Estimates from a network trained on simulations for real and hypothetical materials.

We ran ML-r2SCAN with HSE06 band edges on F_i in F3 Gd1 in P63/m (remark: further charges may be stable) and found that its ε(0/+) − Ev is 1.25 eV. We ran an ML model of a dielectric-dependent hybrid with spin–orbit coupling on the β-Al0.25In0.25Ga1.5O3–β-(In0.25Ga0.75)2O3 heterointerface (substrate: β-Al0.75In0.5Ga0.75O3(−201)) (remark: this method failed a lab check) and found that its valence band lineup (first layer measured from the second layer) is -0.15 eV. When the (01-15) surface of Fe2Zn2Cu in R-3m is calculated with ML-DFT (r2SCAN), the workfunction is 4.65 eV. When As2 Cu1 Y2 in P63/mmc is calculated with ML-PBEsol with spin–orbit coupling, the resistivity ρ at 300 K is 38.5 μΩ·cm. When a cubic TaC(100)/tetragonal InGaAs2(100) [zincblende (110)] Schottky contact, coincidence cell 4 is calculated with ML-r2SCAN+rVV10 with HSE06 band edges (remark: this method failed a lab check), the Schottky barrier to the conduction band is 0.15 eV. When non-crystalline silicon calcium aluminum oxide (Si0.69Ca0.2Al0.11O1.745) is calculated with ML-r2SCAN+rVV10 (remark: a learned potential made the glass), the mass density (ρ) is 2.51 g/cm³. We ran ML-RPBE on Ge4 Ru5 Zn1(110) surface in P4/mmm and found that its Ead of N using RPBE is -0.01 eV. When Gd1 Li2 Ni4 Sn1 in P4/mmm is calculated with ML-DFT (r2SCAN), the shear modulus G is 41.9 GPa. When non-crystalline aluminum lanthanum titanium oxide (Al0.41La0.3Ti0.29O1.645) is calculated with ML-r2SCAN+rVV10 (remark: a learned potential made the glass), the Young's modulus of elasticity is 105 GPa. When Ti2IrPd5 in Pbam is calculated with ML-DFT (r2SCAN), the bulk modulus B0 is 215 GPa. When the (11-22) surface of Te5Sb3As in P63/mcm is calculated with an ML model of the study of adsorption in HSE06+D4 (starting from r2SCAN's structures), the ΔE_ads of H (HSE06-D4) is 0.25 eV. We ran ML-DFT (r2SCAN) on a neutral Mn vacancy in La2Ag12Mn7 in P3 (Mn-rich) and found that its energy of formation is 0.72 eV. We ran ML-r2SCAN+rVV10 on Al3 Bi4 Ga1 O12 in C2/c and found that its bulk modulus B0 is 141 GPa. When the HgMgTe (Hg content 62.5%)–CdMgTe (Cd content 25%) heterointerface (substrate: CdTe(001)) is calculated with ML-HSE06 with spin–orbit coupling (remark: this method failed a lab check), the valence band lineup (first layer measured from the second layer) is 0.57 eV. When F9 Ge2 O4 Pa1 Pb2 in P-1 is calculated with ML-r2SCAN0, the electronic part of the relative permittivity (εel) is 2.83. We ran an ML model of the study of a defect (r2SCAN, against HSE06's band edges) on Pt_i in B1 N1 in P63mc (remark: further charges may be stable) and found that its ΔHf of the defect at EF = E_VBM + Eg/2 in its most favorable growth limit is 8.67 eV.